Read every value below as a machine-learned estimate of what the stated method would give, not as a calculation or measurement. Some random noise has been added.

In the ML-DFT (r2SCAN) description of the TiN(001)/NaCl(001) boundary decorated with carbon at a coverage of 0.17 ML (remark: not checked against measurements), the work of separation after relaxation is 0.1 J/m².
The ML-r2SCAN+rVV10 relaxed adhesion energy (work per area to split the interface, minimized over which surface keeps the impurity) for a layer of Ag(111) on a substrate of IrO$_{2}$(100) with 2.8 atoms/nm² of hydrogen sandwiched between them (remark: this method has passed no lab check, and failed one on pairs that react) is 1.8 J/m².
Evaluating the work of separation (relaxed, with the impurity staying on whichever surface gives the lower energy) for the Pt(001)-on-WO$_{3}$(001) interface carrying a sheet density of 1.3e15 hydrogen atoms per cm² (remark: this method failed a lab check: a work of adhesion's change between two substrates) with ML-r2SCAN+rVV10 gives about 0.5 J/m².
For In(101) in contact with YF$_{3}$(111) across an interface containing 4.2 phosphorus atoms per square nanometre (remark: this method failed a lab check: a work of adhesion's change between two substrates), we find the ML-r2SCAN+rVV10 film-substrate work of separation (including relaxation, with the impurity remaining on the surface where it is more stable) to be 0.2 J/m².
In ML-r2SCAN+rVV10, the relaxed interfacial work of separation associated with the Nb(110)/S-terminated Ti$_{2}$SC(0001) interface after the addition of 9.0 atoms of hydrogen per square nanometre (remark: this method has passed no lab check, and failed one on pairs that react) is about 1.95 J/m².
Turning to Li(110) deposited over an amount of magnesium equivalent to 1.05 ML on HfC(110) (remark: not checked against measurements), the ML-DFT (r2SCAN) relaxed separation work (lower of the values for leaving the impurity on the film or on the substrate) amounts to 1.44 J/m².
The value we adopt for the ML-r2SCAN+rVV10 relaxed separation energy per unit area of CuPd(110) bonded to RuO$_{2}$(100) with 3.1e14 aluminum atoms per square centimetre in between (remark: this method has passed no lab check, and failed one on pairs that react) is about 1.7 J/m².
Within the ML-DFT (r2SCAN) approximation, the relaxed work of separation (cost per unit area of detaching the film, with the impurity on the more favourable face) for Ta(110)/NaCl(001) with boron at a coverage of 0.80 ML between film and substrate (remark: not checked against measurements) takes the value 0.2 J/m².
Note that the ML-r2SCAN+rVV10 work of adhesion (energy per area to part the interface into relaxed surfaces, leaving the impurity where the energy is lower) for Al(001) in contact with HfSi$_{2}$(111) across an interface containing nitrogen at a dose of 9.2e14 cm^-2 (remark: this method has passed no lab check, and failed one on pairs that react) is 1.43 J/m².
The ML-DFT (r2SCAN) data give the relaxed separation work (lower of the values for leaving the impurity on the film or on the substrate) for the Ag(001)/TaSi$_{2}$(11$\bar{2}$1) interface after the addition of a sheet density of 1.0e15 carbon atoms per cm² (remark: not checked against measurements) as 1.1 J/m².
Evaluating the relaxed separation work for Bi(0001) on OsB$_{2}$(110) with 12.7 sulfur atoms per square nanometre where the two meet (remark: not checked against measurements) with ML-DFT (r2SCAN) gives 0.2 J/m².
For ZrO2-terminated BaZrO$_{3}$(001) covered first with fluorine at an areal density of 4.5 nm^-2 and then with Cu(001) (remark: this method failed a lab check: a work of adhesion's change between two substrates), the ML-r2SCAN+rVV10 relaxed film-substrate work of separation is 0.9 J/m².
With the ML-DFT (r2SCAN) functional, the impurity-modified work of separation for the Ru(0001)-on-baddeleyite-structured ZrO$_{2}$($\bar{1}$11) interface carrying fluorine impurities at 1.1e15 cm⁻² (remark: not checked against measurements) works out to 1.1 J/m².
The work of separation for an interface holding 0.64 ML of boron between Al(111) and SrF$_{2}$(110) (remark: this method failed a lab check: a work of adhesion's change between two substrates), according to ML-r2SCAN+rVV10, is 0.5 J/m².
If ML-DFT (r2SCAN) is used for the Pd(111)/PdCoO$_{2}$(01$\bar{1}$2) boundary decorated with chlorine at 3.9 atoms per nm² (remark: not checked against measurements), the resulting film-substrate work of separation (including relaxation, with the impurity remaining on the surface where it is more stable) is 0.3 J/m².
